amorphous SiO2/HfO2 interface modified by an oxide layer of 50 at.% Eu and 50 at.% Sr on a cation basis by ML-r²SCAN (remark: a learned potential made the glass; this method failed a lab check; the HfO2 is largely crystalline) => ΔVt -0.84 V
C2/m Ni3Sn4(20-1) on Pn-3m Cu2O(110) by ML-r2SCAN+rVV10 with HSE06 band edges (remark: this method failed a lab check) => n-type Schottky barrier 0.9 eV
Ti2SiSe3 (P-4m2) by ML-r²SCAN => predicted energy band gap 0.0 eV
triclinic B2 Ca4 Fe2 O12 Os1 (#1) by ML-r2SCAN+U => predicted energy band gap 0.6 eV
triclinic C21H13CdNO4 (#2) by ML-r2SCAN+rVV10 => conduction-band effective mass 7 mₑ
amorphous Al20.1Si13.8Sc3.4O62.8 by ML-r²SCAN (remark: a learned potential made the glass) => E_form -3.1 eV per atom
tetragonal F15 Mo3 O13 P4 Tl3 (#82) by ML-r2SCAN+rVV10 => formation energy per atom -2.5 eV per atom
hexagonal Ba1 N2 Zr1 (#194) by ML-r²SCAN => lattice contribution to the thermal conductivity at 300 K (directional average, single isotope per element, r2SCAN + BTE) 4 W/mK